Surrogate-model predictions

At the ML-predicted HSE06 level, aluminum on the hafnium site paired with a bromine atom occupying an oxygen site in m-HfO2 (remark: shallow levels aren't counted) shows a 0/-2 level relative to the VBM of 5.54 eV.
At the estimated HSE06 level, a nearest-neighbor pair of a Ni_i interstitial and P replacing a C atom in 4H-SiC (remark: shallow levels aren't counted) shows a ε(+1/0) above the valence band maximum of 2.46 eV.
According to ML-estimated HSE06, the V_Zr-C_i complex in monoclinic ZrO2 (space group P21/c) (remark: shallow levels aren't counted) has a ε(0/-2) referenced to the valence band edge of 3.51 eV.
According to surrogate HSE06, Mg on Si's site next to interstitial C in beta-Si3N4 (space group P63/m) (remark: shallow levels aren't counted) has a thermodynamic charge transition level (+2/+1) from the valence band of 0.2 eV.